Surrogate-model predictions for materials that may not exist (not first-principles results)

ML-r2SCAN+U run on Ba3YGa2As3F18 (space group I4mm), at T = 300 K finished: lattice thermal conductivity along the c axis = 0.63 W m⁻¹ K⁻¹
ML-r2SCAN+rVV10 run on RhTeF (space group C2/m), at T = 300 K finished: lattice thermal conductivity along the c axis = 10.0 W m⁻¹ K⁻¹
ML-DFT (r2SCAN) run on Ba6Y2TeO11 (space group R-3), at T = 300 K finished: lattice thermal conductivity along the c axis = 1.36 W m⁻¹ K⁻¹
ML-DFT (r2SCAN) run on BeSiAg2O4 (space group R-3m), at 300 K finished: lattice thermal conductivity along the c axis = 4.9 W m⁻¹ K⁻¹
ML-r2SCAN+U run on LuCrTeSe6 (space group P-31c), at T = 300 K finished: lattice thermal conductivity along the c axis = 2.16 W m⁻¹ K⁻¹
ML-DFT (r2SCAN) run on K5Pr4Te4O16H (space group I-4), at T = 300 K finished: lattice thermal conductivity along the c axis = 1.11 W m⁻¹ K⁻¹
ML-r2SCAN+U run on EuMnTeO6 (space group P-31c), at 300 K finished: lattice thermal conductivity along the c axis = 5.4 W m⁻¹ K⁻¹
ML-r2SCAN+U run on ZrCrO4 (space group C2/m), at T = 300 K finished: lattice thermal conductivity along the c axis = 10.1 W m⁻¹ K⁻¹